Na3VH6 [P21/c, no. 14], evaluated at temperature T = 300 K by ML-r2SCAN+rVV10 → phonon frequency below which 50% of the heat is carried 61.1 1/cm
orthorhombic Nb5B6(010) deposited on tetragonal Nb3Si2(111) by ML-r2SCAN+rVV10 → contact potential -0.04 eV